Estimated by a model fitted to DFT

Q: What does ML-HSE06 give for Li at an interstitial site in the first coordination shell of P on the O sublattice in monoclinic HfO2?
A: The complex binding energy, P_O(+1) + Li_i(+1) → P_O–Li_i(+2) is 0.11 eV.

Task: estimate the ML-estimated HSE06 result for the N_O-Li_i complex in cuprite Cu2O.
Answer: binding energy (positive if they attract) (N_O(0) + Li_i(+1) → N_O–Li_i(+1)) 0.22 eV

Task: estimate the surrogate HSE06 result for the Mg_La-Se_O complex in hexagonal La2O3 (space group P-3m1).
Answer: binding energy (positive if they attract) (Fermi level at the conduction band's bottom) 0.79 eV

Task: estimate the ML-estimated HSE06 result for C occupying one O site immediately neighbouring the C_i defect in α-quartz SiO2.
Answer: complex binding energy with E_F at the conduction band's bottom -1.51 eV

Q: What does estimated HSE06 give for the nearest-neighbour pair of a vacancy on the S sublattice and Ni at an interstitial site in sphalerite (ZnS)?
A: The binding energy (positive if they attract) (v_S(+2) + Ni_i(+1) → v_S–Ni_i(+3)) is -0.57 eV.

Q: What does estimated HSE06 give for C on the Si sublattice as a nearest neighbour of the Pt_Si substitutional defect in SiGe, ordered as zinc blende (the real alloy is random)?
A: The binding energy of the pair in charge state -1 is 0.22 eV.

Q: What does ML-estimated HSE06 give for a complex of gallium on the oxygen site and a nitrogen atom at an interstitial site in α-Al2O3?
A: The binding energy (positive if they attract) (between neutral defects) is 2.41 eV.

Task: estimate the ML-HSE06 result for Ti on Ge's site next to interstitial F in germanium.
Answer: binding energy at E_F = the conduction band's bottom 0.5 eV

Task: estimate the ML-HSE06 result for the C_Si-Si_i complex in diamond cubic Si (space group Fd-3m).
Answer: binding energy with pair and constituents neutral 1.39 eV

Q: What does ML-predicted HSE06 give for Nb on Y's site next to interstitial Mn in cubic Y2O3 (space group Ia-3)?
A: The binding energy associated with Nb_Y(0) + Mn_i(-1) + e⁻ → Nb_Y–Mn_i(-2) is 0.74 eV.

Task: estimate the ML-predicted HSE06 result for interstitial O in the first coordination shell of substitutional Mn on the Al site in wurtzite AlN (space group P63mc).
Answer: binding energy (Fermi level at the valence band's top) -0.02 eV

Q: What does ML-predicted HSE06 give for Ga substituting for Sn as a nearest neighbour of the Na interstitial in rutile SnO2?
A: The binding energy (positive if they attract) (Ga_Sn(0) + Na_i(+1) → Ga_Sn–Na_i(+1)) is 0.35 eV.